# A fitted model's guesses for real and hypothetical materials

According to ML-r2SCAN+U+rVV10 and HSE06, Cl₄CoTl₂ (Pnma) has an electronic part of the relative permittivity (εel) of 3.64.

According to ML-r2SCAN+U, LaMnO₆Se (P312) has an electronic part of the relative permittivity (εel) of 4.41.

According to ML-HSE06, Bi₂MnO₆Ru (R-3) has an electronic part of the relative permittivity (εel) of 8.4.

At the ML-r²SCAN level, KNa₂RbS₂ (P4mm) shows an optical dielectric constant calculated with r2SCAN of 3.28.

At the ML-r²SCAN level, CeO₂₄Zr₁₁ (Cm) shows an electronic part of the relative permittivity (εel) of 5.03.

According to ML-r2SCAN+U and HSE06, Ba₄Co₃F₂₄Mg₄Pb (Ima2) has an electronic part of the relative permittivity (εel) of 2.33.

According to ML-r²SCAN, KNaCa7Al12O24Te (R3m) has an optical dielectric constant calculated with r2SCAN of 3.17.

At the ML-r²SCAN level, C₆H₄B₂N₂TeCl₆ (C2/c) shows an optical dielectric constant calculated with r2SCAN of 3.48.